Estimated by a model fitted to DFT

compound & space group & case & theory & remark & result \\
\hline
monoclinic InGaZnO₄ (IGZO) & P2/m & complex of a substitutional beryllium impurity at the indium site and a substitutional aluminum impurity at the zinc site (Be_{In}–Al_{Zn}), ordered alloy & ML-estimated HSE06 hybrid DFT & shallow levels aren't counted & trap level Et − Ev (+2/+1) 0.07 eV \\
θ-alumina & - & complex of an aluminum monovacancy and a substitutional arsenic impurity at the oxygen site (V_{Al}–As_{O}) & estimated HSE06 hybrid DFT & shallow levels aren't counted & trap level Et − Ev (-1/-2) 3.43 eV \\
Si3N4 & P63/m & B migration by the interstitial mechanism, β-phase, charge 0 & estimated r2SCAN meta-GGA & - & migration barrier 1.06 eV \\
monoclinic ordered Hf₀.₅Zr₀.₅O₂ & Pc & complex of a substitutional strontium impurity at the hafnium site and a substitutional aluminum impurity at the hafnium site (Sr_{Hf}–Al_{Hf}), ordered alloy & estimated HSE06 hybrid DFT & - & binding energy (energy released on pairing) for Al_{Hf}⁰ + Sr_{Hf}⁰ → (Al_{Hf}–Sr_{Hf})⁰ 1.42 eV \\
rhombohedral LaAlO3 & R-3c & Hf on La's site next to interstitial Na & surrogate HSE06 hybrid DFT & shallow levels aren't counted & trap level Et − Ev (+1/0) 5.25 eV \\
CuAu-I ordered In₀.₅Ga₀.₅As & P4̄m2 & complex of a substitutional scandium impurity at the indium site and a substitutional iron impurity at the gallium site (Sc_{In}–Fe_{Ga}), ordered alloy & surrogate HSE06 hybrid DFT & - & binding energy (energy released on pairing) for Fe_{Ga}⁻¹ + Sc_{In}⁰ → (Fe_{Ga}–Sc_{In})⁻¹ 0.01 eV \\
hexagonal germanium dioxide & - & complex of a lithium interstitial and a copper interstitial (Liᵢ–Cuᵢ) & ML-HSE06 hybrid DFT & - & binding energy (energy released on pairing) for Cuᵢ⁻¹ + Liᵢ⁺¹ → (Cuᵢ–Liᵢ)⁰ 1.68 eV \\
tetragonal SnO₂ (tin dioxide) & P4₂/mnm & tin-vacancy-assisted migration of tin-site iron, rutile, q = 0 & surrogate r2SCAN meta-GGA & - & migration barrier 3.5 eV \\
2H-WSe2 & P63/mmc & Cu on W's site next to Nb on W's site & ML-HSE06 hybrid DFT & shallow levels aren't counted & trap level Et − Ev (-2/-3) 1.28 eV \\
quartz (silica) & P3₂21 & complex of a sodium interstitial and a substitutional selenium impurity at the oxygen site (Naᵢ–Se_{O}) & ML-estimated HSE06 hybrid DFT & shallow levels aren't counted & trap level Et − Ev (+3/+1) 0.11 eV \\
bixbyite In2O3 & Ia-3 & Ba on In's site next to interstitial H & ML-HSE06 hybrid DFT & - & binding energy (energy released on pairing) for Fermi energy at the conduction band edge 0.75 eV \\
GaN (gallium nitride) & - & complex of a substitutional lanthanum impurity at the gallium site and a substitutional silver impurity at the gallium site (La_{Ga}–Ag_{Ga}) & estimated HSE06 hybrid DFT & shallow levels aren't counted & trap level Et − Ev (+1/0) 0.29 eV \\
tetragonal TiO₂ (titanium dioxide) & I4₁/amd & tin hopping between interstitial positions, anatase, q = +2 & ML-estimated HSE06 hybrid DFT & - & migration barrier 1.19 eV \\
cubic NiSi₂ (nickel disilicide) & Fm3̄m & silicon-vacancy-assisted migration of silicon-site carbon, fluorite-type & ML-estimated r2SCAN meta-GGA & - & migration barrier 1.6 eV \\
orthorhombic HfO₂ (hafnium oxide) & Pca2₁ & oxygen-vacancy-assisted migration of oxygen-site selenium, polar orthorhombic, q = 0 & ML-predicted r2SCAN meta-GGA & - & migration barrier 2.93 eV \\
c-boron arsenide & - & complex of a lithium interstitial and a substitutional titanium impurity at the boron site (Liᵢ–Ti_{B}) & surrogate HSE06 hybrid DFT & shallow levels aren't counted & trap level Et − Ev (+1/0) 1.7 eV \\